## Ni4Mn [Immm]
ML-r2SCAN meta-GGA results
visible light transmittance of a 10 nm film: 20.1 %

## VTaO4 [I-4]
ML-r2SCAN+U results
density of states effective mass for electrons: 2.7 m0

## Mg3NbN4 [Pm-3m]
ML-r2SCAN meta-GGA results
colour parameter L*: 45.8

## Ti6Ir7Ta16 [Imm2]
ML-r2SCAN meta-GGA results
elastic stiffness C44: 88.5 GPa